ML estimates for known or invented materials:

At the ML-DFT (r2SCAN) level, AgMg2Ca8 in C2/m shows a Young's modulus of 23.7 GPa. At the ML-r²SCAN+rVV10 level, P6422 TaSi2(0001) on Cmcm Nb2B3(010) shows a contact potential of 0.19 eV. According to ML-DFT (r2SCAN), Ru3Ti2As2 in R3m has a largest thickness coupling k2 of 0.25 %. At the ML-DFT (r2SCAN) level, InLaY3 in Cmcm shows a resistivity times mean free path of 30.3 ×10⁻¹⁶ Ω m². At the ML-DFT (r2SCAN) level, Y2GeO5 in Pnma shows a total infrared intensity of 6446 km/mol. According to ML-r²SCAN+rVV10, glassy ZrTa (atomic ratio Zr:Ta = 59:41, 2.836 g/cc) (remark: a learned potential made the glass; the potential biases the coordination) has a mean coordination of 9.3. According to ML-DFT (r2SCAN), InMg3Y2 in Fmmm has a bulk over shear modulus of 1.39. At the ML-DFT (r2SCAN) level, IrCoFeNb in Pmmm shows a resistivity times mean free path along best axis of 10.0 ×10⁻¹⁶ Ω m². According to ML-r²SCAN+U, the (100) surface of TlFeO3 in Pnma has an estimated gap at face of 0.89 eV. According to ML-DFT (r2SCAN), NaY4TlInSn in P3m1 has a Debye temperature of 241 K. At the ML-DFT (r2SCAN) level, In3Au2CuLa3 in P-62m shows a states at the Fermi level of 0.453 per eV per atom. According to ML-DFT (r2SCAN), AlZnRe2 in P4mm has a spin polarisation of current of 7 %. According to ML-DFT (r2SCAN), Sn6Tc9La2Ge7 in P-62m has an elastic constant (C13) of 91 GPa. According to ML-DFT (r2SCAN), Cs3Ba3ThPd3F19 in Cmcm has a density of 5.27 g/cm³. At the ML-r²SCAN with HSE06 band edges level, a C substitutional on O in cation-ordered rocksalt NbLi3O4 (at the defect's most favorable μ limit) (remark: further charges may be stable) shows a formation energy with Fermi level at valence band top (charge -1) of 7.60 eV. According to ML-DFT (r2SCAN), MoTa3MgP3C8 in P21 has a density of 7.80 g/cm³.